Worth remembering: CrGeTb (I4/mmm, no. 139) has an ML-estimated c lattice parameter of 5.50 Å.

Worth remembering: In4Au11 has an ML-estimated bulk modulus of 120 gigapascals.

Worth remembering: SrYSi4Ge7 (space group P63mc, no. 186) has an ML-estimated bulk modulus of 56 gigapascals.

Worth remembering: Ce3SiAgO7 has an ML-estimated band-gap energy of 3.22 electron volts.

Worth remembering: Cs2VCuCl6 has an ML-estimated band-gap energy of 2.99 electron volts.

Worth remembering: Pr3Ga1.1C1.62B0.18 has an ML-estimated bulk modulus of 64 gigapascals.

Worth remembering: WReGe has an ML-estimated Debye temperature of 308 K.

Worth remembering: Ba3B2O6 has an ML-estimated heat of formation of -3.11 eV per atom.

Worth remembering: Al2GeO5 has an ML-estimated thermal conductivity of 6.9 W/(m K).

Worth remembering: NbAsO4 has an ML-estimated thermal conductivity of 5.5 W/(m K).

Worth remembering: CoBO2 has an ML-estimated band-gap energy of 2.77 electron volts.

Worth remembering: Mn3Cu0.32Pd0.68N0.92 (Pm-3m, no. 221) has an ML-estimated lattice constant a of 4.187 ångströms.

Worth remembering: Cs0.04K0.96Ca2Nb3O10 has an ML-estimated band-gap energy of 3.68 electron volts.

Worth remembering: MoSe1.85S0.15 has an ML-estimated band-gap energy of 1.58 electron volts.

Worth remembering: ScPb3 has an ML-estimated modulus of elasticity of 28.4 GPa.

Worth remembering: Li2MnIrO4 has an ML-estimated band-gap energy of 1.05 electron volts.